1. HfO2 (100) (Pca21) on Na2S (110) (Fm-3m): ML-r2SCAN+rVV10 with HSE06 band edges hole barrier from HfO2 into Na2S -1.6 eV
2. Hf3RhC2 (space group No. 1), (010) surface plane: ML-DFT (r2SCAN) E_surf 2.0 J m⁻²
3. fcc copper, dilute Ge solute: ML-DFT (r2SCAN) solution enthalpy referenced to the pure solute element 0.1 eV
4. single-layer Bi2Se3 contacted by Ta2Se: ML-r2SCAN+rVV10 work of separation without relaxation 0.3 J m⁻²